Q: What does ML-r²SCAN with HSE06's shift give for a-Si13Te43S44 (at.%) (remark: a learned potential made the glass; this method failed a lab check)?
A: The predicted Tauc gap energy E_T is 0.79 eV.

Q: What does ML-r²SCAN with HSE06's shift give for a-Sb52Se48 (at.%) (remark: a learned potential made the glass; this method failed a lab check)?
A: The predicted Tauc gap energy E_T is 0.80 eV.

Q: What does ML-r²SCAN with HSE06's shift give for a-Ge14As5Te77S4 (at.%) (remark: a learned potential made the glass; this method failed a lab check)?
A: The predicted Tauc gap energy E_T is 0.63 eV.

Task: estimate the ML-r²SCAN with HSE06's shift result for a-In0.75Zr0.25O0.51N0.74 (remark: a learned potential made the glass; this method failed a lab check).
Answer: predicted Tauc gap energy E_T 1.91 eV